Actually the ML-estimated Debye characteristic temperature of Si6Ni4Sb6 is 430 K.